# Predictions of a model fitted to DFT for materials that may not exist

At the ML-DD-RSH-CAM level, V_Se in ZnCu2GeSe2S2 (C2, no. 5) (remark: further charges may be stable) shows a (0/1−) level relative to the valence band maximum of 1.5 eV.